* rhombohedral Hf₂Ti₂Nb₂Sn₄Sb₅ in R3m, rhombohedral: ML-DFT (r2SCAN) elastic constant (C12) 68 GPa
* trigonal Sr-Nb-Co-Al compound Sr₂NbCo₄Al₃ in P3, trigonal: ML-DFT (r2SCAN) elastic constant (C12) 46 GPa
* cubic RhPSe in P2₁3, cubic: ML-DFT (r2SCAN) elastic constant (C12) 64 GPa
* Al2PbO5 in Cmcm: ML-DFT (r2SCAN) elastic constant (C12) 121 GPa
* hexagonal Y-Mg-Pb compound Y₂Mg₃Pb₃ in P6₃/mcm, hexagonal: ML-DFT (r2SCAN) elastic constant (C12) 34 GPa
* Ba3SbPd8 in R3m: ML-DFT (r2SCAN) elastic constant (C12) 72 GPa
* hexagonal lithium tin oxide (LiSnO₂) in P6₃/mmc, hexagonal: ML-DFT (r2SCAN) elastic constant (C12) 82 GPa
* monoclinic PrScVGa₂Pd₅ in C2, monoclinic: ML-DFT (r2SCAN) elastic constant (C12) 97 GPa
* cubic Zr-Au compound ZrAu₃ in Pm3̄m, cubic: ML-DFT (r2SCAN) elastic constant (C12) 149 GPa
* rhombohedral cadmium uranium sulfide (CdUS₄) in R3̄m, rhombohedral: ML-DFT (r2SCAN) elastic constant (C12) 47 GPa
* tetragonal indium titanium zinc oxide (In₂TiZnO) in P4/mmm, tetragonal: ML-DFT (r2SCAN) elastic constant (C12) 58 GPa
* orthorhombic scandium gold oxide (Sc₆AuO₅) in Cmmm, orthorhombic: ML-DFT (r2SCAN) elastic constant (C12) 72 GPa
* tetragonal yttrium palladium indium germanide (Y₂Pd₄InGe₃) in P4̄m2, tetragonal: ML-DFT (r2SCAN) elastic constant (C12) 80 GPa
* monoclinic RaSrPo₂ in P2₁/c, monoclinic: ML-r2SCAN+rVV10 elastic constant (C12) 18 GPa
* trigonal CuSb₂Te in P3̄m1, trigonal: ML-DFT (r2SCAN) elastic constant (C12) 39 GPa
* orthorhombic Li₃VOS₃ in Cmc2₁, orthorhombic: ML-DFT (r2SCAN) elastic constant (C12) 24 GPa
* tetragonal La₂Hf₂Al₄Co₅Ir₁₀ in P4/mmm, tetragonal: ML-DFT (r2SCAN) elastic constant (C12) 122 GPa
* orthorhombic Tm-Pt-Sn compound TmPtSn in Pnma, orthorhombic: ML-DFT (r2SCAN) elastic constant (C12) 73 GPa
* rhombohedral Zr-Nb-Ag compound Zr₂NbAg in R3, rhombohedral: ML-DFT (r2SCAN) elastic constant (C12) 97 GPa
* orthorhombic scandium strontium nickel carbide (Sc₃Sr₃Ni₄C₄) in Immm, orthorhombic: ML-DFT (r2SCAN) elastic constant (C12) 41 GPa
* trigonal Hf₃Zr₆Sc₂C₇O₅ in P3m1, trigonal: ML-DFT (r2SCAN) elastic constant (C12) 112 GPa
* cubic nickel copper silicide (Ni₃CuSi₈) in Pm3̄m, cubic: ML-DFT (r2SCAN) elastic constant (C12) 128 GPa
* tetragonal Nb-Ti-Ir compound NbTiIr₆ in P4/mmm, tetragonal: ML-DFT (r2SCAN) elastic constant (C12) 169 GPa
* LuVBi2 in R-3m: ML-r2SCAN+rVV10 elastic constant (C12) 37 GPa
* orthorhombic AgBHfS₄ in Imma, orthorhombic: ML-DFT (r2SCAN) elastic constant (C12) 48 GPa
* hexagonal Au-In-Sn compound Au₆InSn in P6̄m2, hexagonal: ML-DFT (r2SCAN) elastic constant (C12) 119 GPa
* Sr2MgSbN in P4/mmm: ML-r2SCAN+rVV10 elastic constant (C12) 31 GPa
* tetragonal Pt-Ag-Mg compound PtAg₂Mg₅ in I4/mmm, tetragonal: ML-DFT (r2SCAN) elastic constant (C12) 53 GPa
* rhombohedral La-Mg-Ni compound LaMgNi₂ in R3̄m, rhombohedral: ML-DFT (r2SCAN) elastic constant (C12) 53 GPa
* cubic Cu-Be compound CuBe in Pm3̄m, cubic: ML-DFT (r2SCAN) elastic constant (C12) 130 GPa
* triclinic Sc-Ta-Nb compound ScTaNb₄ in P1̄, triclinic: ML-DFT (r2SCAN) elastic constant (C12) 121 GPa
* orthorhombic Ir-Zn-Al compound Ir₆ZnAl₅ in Immm, orthorhombic: ML-DFT (r2SCAN) elastic constant (C12) 159 GPa